ML-r2SCAN+U and HSE06 gives Pr2CuO4 (I4/mmm) a high-frequency relative permittivity of 4.75.
ML-r2SCAN and r2SCAN+rVV10 predicts that Ba3SrGe4B2Se7 (Cmc21, #36) has a high-frequency relative permittivity of 7.50.
ML-HSE06 gives the lithium manganese oxide Li6MnO4 (P63mc, #186) a high-frequency relative permittivity of 2.98.
ML-r2SCAN gives Sn2GeRuS4 (Cmc21, #36) a high-frequency relative permittivity of 12.3.